| formula | symmetry | case | method | result |
|---|---|---|---|---|
| orthorhombic Cs-Fe-Pb compound Cs₂FePb(1 0 0) slab | Cmcm | - | ML-r²SCAN | ionization potential 1.48 eV |
| trigonal ZnCdSr₂O₂Te₂ | P3m1 | single Cd ↔ Zn site swap, charge: 0 | ML-r²SCAN | energy to exchange two nearby atoms -0.04 eV |